Rough figures, taken from calculations and perturbed at random.

In the case of a substitutional Tl impurity (Ge or Si site) at the Ge-on-Si(110) interface (1.59×10¹⁴ atoms/cm²), the partitioning energy (bulk Ge minus bulk Si) from approximate DFT-r2SCAN is -0.38 eV.
The approximate DFT-r2SCAN result for the partitioning energy (bulk Ge minus bulk Si) of interstitial Cu at the Ge/Si(001) interface (1.69×10¹⁴ atoms/cm²) (remark: another sort of site lies lower) is about 0.7 eV.
For Be in place of Al or In at the interface of In0.5Al0.5As on InP(001) (1.43×10¹⁴ per cm²), the approximate DFT-r2SCAN partition energy in In0.5Al0.5As relative to InP is -0.1 eV.
The approximate DFT-HSE06 prediction for the partitioning energy (bulk Ge minus bulk Si) of a substitutional Bi impurity (Ge or Si site) at the Ge-on-Si(110) interface (1.59×10¹⁴ atoms/cm²) is 0.00 eV.
We consider a substitutional N impurity (Ge or Si site) at the Ge-on-Si(001) interface (1.69×10¹⁴ atoms/cm²) (remark: another sort of site lies lower), for which the approximate DFT-r2SCAN partitioning energy (bulk Ge minus bulk Si) is 0.42 eV.
The approximate DFT-HSE06 functional places the partition energy ΔE (in Ge − in Si0.25Ge0.75) for the O interstitial at the interface between the Ge layer and the underlying Si0.25Ge0.75(001) (1.59×10¹⁴ atoms/cm²) (remark: the alloy is an ordered stand-in) at about 1.8 eV.
